1. cubic TiNbWIr (F-43m), (111) surface plane: ML-r2SCAN vacuum work function 3.70 eV
2. monoclinic NaSi2Bi2 (P21/m), (103) surface plane: ML-r²SCAN+rVV10 vacuum work function 3.94 eV
3. rhombohedral Sr3Pu2Sn3 (R3m), (02-21) surface plane: ML-r2SCAN vacuum work function 2.92 eV
4. triclinic ThGa2 (P-1), (001) surface plane: ML-r2SCAN vacuum work function 3.63 eV